| compound | symmetry | theory | surface formation energy [J m⁻²] |
|---|---|---|---|
| rhombohedral Y8C3OS4 (0001) | R-3m, rhombohedral | ML-DFT-r2SCAN | 1.34 |
| trigonal BeNb10Si4Ir (10-10) | P321, trigonal | ML-DFT-r2SCAN | 2.50 |